# A fitted model's guesses for possibly hypothetical materials (not calculations)

[ML-r²SCAN+rVV10] amorphous Hf-Sr-Ga-O (cation ratio Hf:Sr:Ga = 84:9:7) (remark: a learned potential made the glass): ρ = 8.75 g cm⁻³
[ML-r²SCAN+rVV10] amorphous Se-Ge-Te (28 at.% Ge and 18 at.% Te, balance Se) (remark: a learned potential made the glass): ρ = 4.46 g cm⁻³
[ML-r²SCAN+rVV10] amorphous Te-Se-Cr (23 at.% Se and 13 at.% Cr, balance Te) (remark: a learned potential made the glass): ρ = 5.37 g cm⁻³
[ML-r²SCAN+rVV10] amorphous Sb9Se65Te26 (remark: a learned potential made the glass): ρ = 4.96 g cm⁻³
[ML-r²SCAN+rVV10] amorphous Ta-Hf-Mg-O (cation ratio Ta:Hf:Mg = 65:18:17) (remark: a learned potential made the glass): ρ = 7.62 g cm⁻³
[ML-r2SCAN meta-GGA] amorphous Fe-Ga-Zr (27 at.% Ga and 10 at.% Zr, balance Fe) (remark: a learned potential made the glass): ρ = 7.58 g cm⁻³
[ML-r²SCAN+rVV10] amorphous Ge26Si11In5Te58 (remark: a learned potential made the glass): ρ = 5.13 g cm⁻³
[ML-r²SCAN+rVV10] amorphous Sb23Ge25S35Se17 (remark: a learned potential made the glass): ρ = 4.26 g cm⁻³
[ML-r²SCAN+rVV10] amorphous Ge-Se-In (14 at.% Se and 11 at.% In, balance Ge) (remark: a learned potential made the glass): ρ = 5.39 g cm⁻³
[ML-r²SCAN+rVV10] amorphous Se-Te (49 at.% Te, balance Se) (remark: a learned potential made the glass): ρ = 5.16 g cm⁻³
[ML-r²SCAN+rVV10] amorphous Al71Hf20Ti9 oxide (remark: a learned potential made the glass): ρ = 4.87 g cm⁻³
[ML-r2SCAN meta-GGA] amorphous Fe-W-Ta-Mg (26 at.% W, 17 at.% Ta and 12 at.% Mg, balance Fe) (remark: a learned potential made the glass): ρ = 12.08 g cm⁻³
[ML-r²SCAN+rVV10] amorphous Se-Sb-Y (34 at.% Sb and 19 at.% Y, balance Se) (remark: a learned potential made the glass): ρ = 5.40 g cm⁻³
[ML-r²SCAN+rVV10] amorphous IGTO (In:Sn:Ga = 48:35:17) (remark: a learned potential made the glass): ρ = 6.56 g cm⁻³
[ML-r²SCAN+rVV10] amorphous Si54B25N21 oxynitride with 74% N (remark: a learned potential made the glass): ρ = 3.11 g cm⁻³
[ML-r²SCAN+rVV10] amorphous Hf-Al-W-O (cation ratio Hf:Al:W = 54:29:17) (remark: a learned potential made the glass): ρ = 7.27 g cm⁻³